ML-DFT-r2SCAN gives Ba2 Cu1 O3 (space group Immm, no. 71) (at 300 K) a phonon thermal conductivity of the isotopically pure crystal of 5.6 W m-1 K-1.
ML-r2SCAN+rVV10 predicts that ordered KIn0.5Ga0.5Sn2 (space group P2_1, no. 4) (temperature: 300) has an isotope-pure κ_ph at room temperature, averaged over directions (BTE, r2SCAN) of 1.19 W m-1 K-1.